Surrogate-model predictions

| crystal | theory | remark | W_sep [J/m²] |
|---|---|---|---|
| Cu3Au(111) (Pm-3m)/RhSi(110) (P2_13) interface | estimated r2SCAN+rVV10 | - | 2.77 |
| NbAs(103) (I4_1md)/Li3N(10-10) (P6/mmm) interface | estimated r2SCAN+rVV10 | this method failed a lab check: work of separation | 1.74 |
| P63mc ZnO(11-20) on Pbcn CaNb2O6(100) | estimated r2SCAN+rVV10 | - | 1.22 |
| Al(111) on Ta2C(0001) (anti-CdI2 structure) | estimated r2SCAN+rVV10 | this method has passed no lab check, and failed one on pairs that react | 4.05 |
| W2C(111) (Pbcn)/Mo3Al2C(100) (P4_132) interface | estimated r2SCAN+rVV10 | - | 5.37 |
| Fm-3m Ag(111) on I-4 Zr3Te(100) | estimated r2SCAN+rVV10 | - | 2.01 |
| NbPd3(001) (I4/mmm)/YSi2(001) (I4_1/amd) interface | estimated r2SCAN+rVV10 | - | 4.96 |
| Ni2In3(0001) (P-3m1)/Pd3S(001) (Cmcm) interface | estimated r2SCAN+rVV10 | - | 2.96 |
| Ti2GaC(0001) (P6_3/mmc)/YIr2(111) (Fd-3m) interface | estimated r2SCAN+rVV10 | - | 4.14 |
| TiIr3(100) (Pm-3m)/ThN(100) (Fm-3m) interface | estimated r2SCAN+rVV10 | - | 3.76 |
| Ce(001) on TaC(001) (rock salt structure) | estimated r2SCAN+rVV10 | this method has passed no lab check, and failed one on pairs that react | 2.43 |
| Pa-3 PdSb2(100) on Pm-3m SrZrO3(100) | estimated r2SCAN+rVV10 | this method failed a lab check: work of separation | 0.68 |
| CoPt(001) (P4/mmm)/TaNi3(010) (Pmmn) interface | estimated r2SCAN+rVV10 | - | 4.65 |
| Pm-3m NdCd(110) on Pm-3m Ca3BiN(110) | estimated r2SCAN+rVV10 | this method failed a lab check: work of separation | 1.33 |
| YSi2(10-11) (P6/mmm)/Ti2GaN(0001) (P6_3/mmc) interface | estimated r2SCAN+rVV10 | - | 3.7 |
| NiGe(001) (Pnma)/Be(10-10) (P6_3/mmc) interface | estimated r2SCAN+rVV10 | - | 2.38 |